Machine-learning estimates, not calculations

The nearest-neighbour configuration of the Na-on-Mg substitution and Cl on the O sublattice in rock-salt MgO was studied in estimated HSE06 (remark: shallow levels aren't counted), where its +1/0 thermodynamic level (from VBM) equals 0.07 eV.